ML estimates for possibly hypothetical materials:

At the ML-r2SCAN+rVV10 level, amorphous Si92C8 oxynitride with 17% N (remark: a learned potential made the glass) shows a density of 2.39 g/cm³.
At the ML-r2SCAN meta-GGA level, Be₃Ga₁₃N₁₅ [P2₁/m] shows an electronic permittivity by r2SCAN of 5.33.
According to ML-r2SCAN+rVV10, a-Si₀.₄₃Ge₀.₂₁Se₀.₁₉Zn₀.₁₇ (remark: a learned potential made the glass) has a density of 4.18 g/cm³.
At the ML-r2SCAN with HSE06 band edges level, aluminum on the cadmium site in cadmium thioaluminate (CdAl₂S₄) [I4̄] (remark: further charges may be stable) shows a transition level above valence band (+1/0) of 3.55 eV.
At the ML-r2SCAN meta-GGA level, Y4Ni3Ag [Pmm2] shows a plasma frequency of 3.69 eV.
According to ML-r2SCAN+rVV10, the (100) surface of Ag3VTe4 [P-43m] has a surface energy of 0.38 J/m2.
At the ML-r2SCAN meta-GGA level, Al3B8SbO18 [P3] shows a formation energy of -2.62 eV/atom.
At the ML-r2SCAN+rVV10 level, a-Al₀.₃₈Y₀.₃₂Hf₀.₁₉Si₀.₁₁O₁.₆₅ (remark: a learned potential made the glass) shows a Young's modulus of 124 GPa.
According to ML-r2SCAN+rVV10, a-Si₀.₆₆La₀.₂₉Sc₀.₀₅O₁.₈₃ (remark: a learned potential made the glass) has a formation energy of -3.27 eV/atom.
At the ML-HSE06 hybrid DFT level, Cs2RbTl3Cl6 [C2/m] shows an electronic permittivity of 3.01.
According to ML-DD-RSH-CAM, vanadium replacing copper in chalcopyrite BCuTe₂ (remark: further charges may be stable) has a transition level above valence band (+1/0) of 1.21 eV.
According to ML-r2SCAN+rVV10 with HSE06 band edges, PdCu₃ (110) on top of CsNdTe₂ (101̄4) [R3̄m], coincidence cell 2 (remark: this method failed a lab check; 4f levels left out) has an electron barrier of 0.48 eV.